Estimates for ideal, clean interfaces

| Formula | Method | Remark | W$_{sep}$ [J m-2] |
|---|---|---|---|
| film of I4/mmm Ba$_{2}$PbO$_{4}$ (112) on P$\bar{3}$m1 ZrS$_{2}$ (0001) | ML-r²SCAN+rVV10 | - | 0.3 |
| film of P6$_{3}$/mcm Ti$_{5}$Si$_{3}$ (10$\bar{1}$0) on R3m GeTe (11$\bar{2}$0) | ML-r²SCAN+rVV10 | this method failed a lab check: work of separation | 2.6 |